ML estimates for materials that may not exist (not calculations):

ML-r2SCAN+rVV10 run on Cu₂CdSiTeS₃ in Pmn2₁ finished: low-frequency dielectric constant = 10
an ML model of the study of adsorption in HSE06 (starting from r2SCAN's structures) run on Cu₃P in R3m, (01-11) surface plane finished: E_ad of H using HSE06 = -0.3 eV
ML-r2SCAN+rVV10 run on Rb₄La₃YS₈ in R-3m (remark: without LO-TO splitting) finished: highest optical phonon frequency at Γ = 274 1/cm
ML-HSE run on ScO₂ in P-3m1 finished: high-frequency dielectric constant = 3.7
ML-r2SCAN with HSE06 band edges run on Na₅Y₄Si₄O₁₆F in I-4, V(O), growth conditions most conducive to defect formation (remark: further charges may be stable) finished: defect formation energy E^f for a mid-gap Fermi level = 0.4 eV
ML-r2SCAN+rVV10 run on amorphous 71TiO₂-29HfO₂ (mol%) (remark: a learned potential made the glass) finished: formation energy E_f = -3.4 eV atom⁻¹
an ML model of a dielectric-dependent hybrid + spin-orbit coupling run on interface of β-In₀.₅Ga₁.₅O₃ with β-Al₁.₅In₀.₅O₃ on a (010) β-In₀.₂₅Ga₁.₇₅O₃ substrate (remark: this method failed a lab check) finished: valence band offset (β-In₀.₅Ga₁.₅O₃ relative to β-Al₁.₅In₀.₅O₃) = 0.2 eV
ML-r2SCAN+rVV10 run on CoBr3 in C2/m finished: effective hole mass = 2.3 m_e